compound, space group, theory, result
ScRh2Co3 (110), P4/mmm, ML-r2SCAN, E_vac − E_F 4.33 eV
HgMn2Si2O7, P-1, ML-GW (G₀W₀@r²SCAN), predicted bandgap energy 2.81 eV